Machine-learning estimates for possibly hypothetical materials

1. melt-quenched amorphous Al2O3-SiO2-WO3 (molar ratio 62.6:22.8:14.6): ML-r²SCAN (remark: a learned potential made the glass) static relative permittivity 8.0
2. melt-quenched amorphous SiO2–La2O3 (71.8 mol% SiO2, 28.2 mol% La2O3): ML-r²SCAN (remark: a learned potential made the glass) static relative permittivity 12.6
3. melt-quenched amorphous Se36As27Ge25Ga12: ML-r²SCAN (remark: a learned potential made the glass) static relative permittivity 16.5
4. melt-quenched amorphous Al2O3–PbO–WO3 (42.9 mol% Al2O3, 42.9 mol% PbO, 14.3 mol% WO3): ML-r²SCAN (remark: a learned potential made the glass) static relative permittivity 12.6
5. melt-quenched amorphous Si0.83Al0.17O0.8N0.74: ML-r²SCAN (remark: a learned potential made the glass) static relative permittivity 6.78
6. amorphous Sn48Si27Pb25 oxide: ML-r²SCAN (remark: a learned potential made the glass) static relative permittivity 12.6
7. melt-quenched amorphous In2O3–SnO2–SiO2–La2O3 (36.8 mol% In2O3, 27.9 mol% SnO2, 25 mol% SiO2, 10.3 mol% La2O3): ML-r²SCAN (remark: a learned potential made the glass) static relative permittivity 15.0
8. melt-quenched amorphous B2O3-Al2O3 (molar ratio 57:43): ML-r²SCAN (remark: a learned potential made the glass) static relative permittivity 5.39
9. amorphous Ba64Ta32Fe4 oxide: ML-r²SCAN (remark: a learned potential made the glass) static relative permittivity 14.7
10. melt-quenched amorphous ZnO–GeO2–In2O3 (60.6 mol% ZnO, 33 mol% GeO2, 6.4 mol% In2O3): ML-r²SCAN (remark: a learned potential made the glass) static relative permittivity 11.8
11. melt-quenched amorphous Si0.53Nb0.47O1.92N0.21: ML-r²SCAN (remark: a learned potential made the glass) static relative permittivity 10.0
12. melt-quenched amorphous HfO2–SiO2–WO3 (59 mol% HfO2, 22 mol% SiO2, 19 mol% WO3): ML-r²SCAN (remark: a learned potential made the glass) static relative permittivity 12.0
13. amorphous Pd80Bi20 oxide: ML-r²SCAN (remark: a learned potential made the glass) static relative permittivity 18.3
14. melt-quenched amorphous As39Te33Ge28: ML-r²SCAN (remark: a learned potential made the glass) static relative permittivity 21.5
15. amorphous Al54Zr26Ta20 oxide: ML-r²SCAN (remark: a learned potential made the glass) static relative permittivity 14.4
16. melt-quenched amorphous Al2O3–CaO–P2O5 (36.4 mol% Al2O3, 57.1 mol% CaO, 6.4 mol% P2O5): ML-r²SCAN (remark: a learned potential made the glass) static relative permittivity 9.5
17. amorphous Hf57Ca28Al15 oxide: ML-r²SCAN (remark: a learned potential made the glass) static relative permittivity 15.7
18. amorphous Bi63W28Te9 oxide: ML-r²SCAN (remark: a learned potential made the glass) static relative permittivity 23.2
19. melt-quenched amorphous HfO2–Nb2O5 (80.2 mol% HfO2, 19.8 mol% Nb2O5): ML-r²SCAN (remark: a learned potential made the glass) static relative permittivity 20.3
20. melt-quenched amorphous HfO2–ZrO2–TiO2–Al2O3 (61.9 mol% HfO2, 31.5 mol% ZrO2, 5.1 mol% TiO2, 1.5 mol% Al2O3): ML-r²SCAN (remark: a learned potential made the glass) static relative permittivity 20.7
21. melt-quenched amorphous ZrO2–Al2O3–Nb2O5 (58.2 mol% ZrO2, 27 mol% Al2O3, 14.9 mol% Nb2O5): ML-r²SCAN (remark: a learned potential made the glass) static relative permittivity 17.9
22. amorphous Te53Fe41Ta6 oxide: ML-r²SCAN (remark: a learned potential made the glass) static relative permittivity 18.7
23. amorphous Ta56Sb37W7 oxide: ML-r²SCAN (remark: a learned potential made the glass) static relative permittivity 16.8
24. melt-quenched amorphous ZrO2–Ga2O3–MgO (81.1 mol% ZrO2, 8.1 mol% Ga2O3, 10.8 mol% MgO): ML-r²SCAN (remark: a learned potential made the glass) static relative permittivity 21.1
25. melt-quenched amorphous TiO2–TeO2–Al2O3 (59.9 mol% TiO2, 33.2 mol% TeO2, 7 mol% Al2O3): ML-r²SCAN (remark: a learned potential made the glass) static relative permittivity 22.2
26. melt-quenched amorphous TiO2-SnO2 (molar ratio 88:12): ML-r²SCAN (remark: a learned potential made the glass) static relative permittivity 28.8
27. melt-quenched amorphous SnO2–Al2O3–ZnO–In2O3 (42.8 mol% SnO2, 22 mol% Al2O3, 31.4 mol% ZnO, 3.8 mol% In2O3): ML-r²SCAN (remark: a learned potential made the glass) static relative permittivity 12.5
28. melt-quenched amorphous SiO2–Al2O3–Y2O3 (73.4 mol% SiO2, 16.5 mol% Al2O3, 10.1 mol% Y2O3): ML-r²SCAN (remark: a learned potential made the glass) static relative permittivity 6.67
29. melt-quenched amorphous WO3–CaO–P2O5 (69.2 mol% WO3, 22.7 mol% CaO, 8.1 mol% P2O5): ML-r²SCAN (remark: a learned potential made the glass) static relative permittivity 8.9
30. melt-quenched amorphous SnO2-GeO2 (molar ratio 64:36): ML-r²SCAN (remark: a learned potential made the glass) static relative permittivity 12.4
31. melt-quenched amorphous Si0.47Mg0.38Y0.15O1.14N0.27: ML-r²SCAN (remark: a learned potential made the glass) static relative permittivity 9.6
32. amorphous Ga87La13 oxide: ML-r²SCAN (remark: a learned potential made the glass) static relative permittivity 13.0